Estimated by a model fitted to DFT

## Ta2Si (112)/NiSi (001) interface
ML-estimated r2SCAN+rVV10 results
ideal work of separation (W_sep): 4.5 J m-2

## I41md TaP(001) on R-3c PrAlO3(01-12)
ML-estimated r2SCAN+rVV10 results
remark: this method failed a lab check: work of separation
ideal work of separation (W_sep): 1.9 J m-2

## Ti3AlN (100)/MgAl2C2 (0001) interface
ML-estimated r2SCAN+rVV10 results
remark: this method failed a lab check: work of separation
ideal work of separation (W_sep): 2.2 J m-2

## Mo3Si (100)/AlAsO4 (10-12) interface
ML-estimated r2SCAN+rVV10 results
remark: this method failed a lab check: work of separation
ideal work of separation (W_sep): 2.8 J m-2

## P63/mmc Pt2Si3(0001) on Pm-3m ScRh3(100)
ML-estimated r2SCAN+rVV10 results
ideal work of separation (W_sep): 5 J m-2

## LiPb (10-11)/Zr3GeO8 (001) interface
ML-estimated r2SCAN+rVV10 results
remark: this method failed a lab check: work of separation
ideal work of separation (W_sep): 1.5 J m-2

## Im-3m Ta(110) on I4/mcm Fe2B(101)
ML-estimated r2SCAN+rVV10 results
ideal work of separation (W_sep): 4.7 J m-2

## V (110)/GaGeTe (0001) interface
ML-estimated r2SCAN+rVV10 results
remark: this method failed a lab check: work of separation
ideal work of separation (W_sep): 1.4 J m-2

## P6/mmm TiB2(0001) on I4/mcm CuAl2(101)
ML-estimated r2SCAN+rVV10 results
ideal work of separation (W_sep): 4 J m-2

## TiAl (001)/Bi2Al4O9 (100) interface
ML-estimated r2SCAN+rVV10 results
remark: this method failed a lab check: work of separation
ideal work of separation (W_sep): 3.4 J m-2

## Pm-3m NdZn(110) on P63mc CdSe(11-20)
ML-estimated r2SCAN+rVV10 results
remark: this method failed a lab check: work of separation
ideal work of separation (W_sep): 1.4 J m-2

## Ti3AlN (100)/SiS2 (010) interface
ML-estimated r2SCAN+rVV10 results
remark: this method failed a lab check: work of separation
ideal work of separation (W_sep): 1.9 J m-2